Neural-network predictions for real and hypothetical materials (not simulated directly)

Ga₂S₃ (Cc), Sn replacing Ga, in the growth limit that most favours this defect by ML-r²SCAN with HSE06 band edges (remark: further charges may be stable) -> defect formation energy with E_F halfway between the VBM and CBM 1.05 eV